ML estimates for possibly hypothetical materials (not first-principles results):

| Compound | Symmetry | System | Functional | Lattice thermal conductivity κ_L for 100 nm grains [W/m-K] |
|---|---|---|---|---|
| MgTeS2O10 | Pca2_1 | at 300 K | ML-r2SCAN | 1.26 |
| Sr2Mg3H10 | C2/m | at 300 K | ML-r2SCAN | 2.98 |
| BaYAgSe2S | Cmcm | at 300 K | ML-r2SCAN+rVV10 | 1.64 |
| NiTiNb2O8 | P2 | at 300 K | ML-r2SCAN | 4.06 |